At the ML-GW (G0W0 from r2SCAN) level, Cs3P7 [R3] shows an estimated band gap of 3.67 eV.
At the ML-r2SCAN level, amorphous Si30Y8O42.2N19.8 (remark: a learned potential made the glass) shows a form. energy of -2.42 eV atom⁻¹.
At the ML-r2SCAN level, SnTi6N4 [Cmcm] shows an intrinsic resistivity at 300 K of 63 μΩ cm.
According to ML-r2SCAN+rVV10 with HSE06 band edges, rhombohedral Sr2NBr(0001) covered by cubic CaS(100) has a valence band offset of the film with respect to the substrate of 0.52 eV.
According to ML-r2SCAN, the WSrO4 (001) surface [P2_1] (from the bulk band edges) has a valence band maximum below the vacuum level of 7.36 eV.
At the ML-r2SCAN+rVV10 level, a neutral vacant Ag site in Bi2Ag2CaSr [P3m1] (silver-rich environment) shows a formation energy E_f of 0.01 eV.
At the ML-r2SCAN+rVV10 with HSE06 band edges level, 1L MoSSe (S side down) in contact with Al(100) (remark: this method failed a lab check) shows an electron Schottky barrier of 0.39 eV.
According to ML-r2SCAN, a neutral vacant O site in MoMgRa2O6 [Fm-3m] (oxygen-rich environment) has a formation energy E_f of 4.96 eV.
According to ML-HSE06+SOC, the InAsP (P content 12.5%)/InAlP (In content 50%) interface on a (001) In0.4375Ga0.5625As substrate (remark: this method failed a lab check) has a valence band offset of the first layer with respect to the second layer of 0.71 eV.
At the ML-r2SCAN+rVV10 with HSE06 band edges level, a substitutional S impurity at the P site in Al4Cs2SiP6 [P-4m2] (at the chemical potential limit most favorable to the defect) (remark: further charges may be stable) shows a formation energy (EF = Eg/2) of 0.21 eV.
At the ML-r2SCAN0 level, Rb2CsBa2W2O12As [P-1] shows a static εr of 7.1.
According to ML-r2SCAN+rVV10 with HSE06 band edges, monoclinic AlNbO4(001) covered by monoclinic Pb2O3(10-2) has a valence band offset of the film with respect to the substrate of 1.23 eV.